# Surrogate-model predictions for materials that may not exist

Tl3TiSb in I4/mcm, interchange of one Tl atom and one Ti atom, charge: 0; ML-r2SCAN meta-GGA; formation energy of a close antisite pair: 1.74 eV
K3YTa2O8 in Pmm2, O and Ta on each other's sites, charge: 0; ML-r2SCAN+rVV10; formation energy of a close antisite pair: 9.51 eV
NiSc3Si3 in Pnma, interchange of one Ni atom and one Si atom, charge: 0; ML-r2SCAN meta-GGA; formation energy of a close antisite pair: 1.47 eV
Zr4C3N in P-4m2, interchange of one C atom and one N atom, charge: 0; ML-r2SCAN meta-GGA; formation energy of a close antisite pair: -0.14 eV